Surrogate-model predictions for materials that may not exist (not simulated directly).

Formula, Space group, Method, Predicted energy band gap [eV]
TaReTe, F-43m, ML-r2SCAN, 0.00